Estimates, from a fitted model

# ML-estimated rigidity modulus [gigapascals]; ML-estimated highest zone-centre phonon frequency [cm^-1]; ML-estimated thermal conductivity [W/(m K)]; ML-estimated melting point T_m [K]; ML-estimated volume modulus [GPa]
Dy1.5Er0.5BaAl2O7 is 94, 780, 2.34, 2030, 161
rubidium calcium bromide is 9.3, 210, 0.85, 970, 17.7
Pr12TiH4C18 is 48.0, 1800, 6.9, 1878, 96
V7Si is 78, 370, 13.2, 2024, 178
LuSi2O2 is 67, 700, 11.3, 1819, 122
Pt0.85Co0.15 (Fm-3m) is 81, 210, 43.6, 1734, 265
C0.97B0.03 is 314, 1500, 533, 2140, 322
TbCr2 is 31.8, 270, 4.52, 1544, 87
Ti0.8Zn0.2B1.97 is 207, 900, 52, 2697, 222
monoclinic Ba5Si0.25Ge0.75Cl6O4 (#15) is 18.3, 680, 0.96, 1321, 42.1
Gd2BaAl2O7 is 94, 740, 2.70, 2097, 155
K4B5H5S2O18 is 17.4, 2400, 1.46, 774, 28.3
SnAsO is 26.2, 510, 4.16, 1055, 31.7
Al3O4 is 156, 760, 30.0, 2214, 248
ZrVB4 is 231, 880, 69, 2960, 236
Ga2Pd9 is 54, 220, 56, 1460, 179
Zn4O is 29.9, 350, 15.3, 822, 75
monoclinic Ta2Al3Fe2 (#12) is 100, 450, 7.2, 1767, 176
iodine monofluoride is 7.2, 420, 1.21, 352, 11.7
Zr4AlN3 is 110, 540, 10.5, 2557, 195
boron oxyfluoride is 18.7, 1500, 7.7, 448, 15.9
GeTiV is 82, 340, 14.6, 2029, 139
Ba0.92Ni4Sb8.99Ge3.01 is 43.5, 240, 12.7, 1084, 82
Hf0.63Pd0.37P2 is 68, 450, 5.9, 1547, 141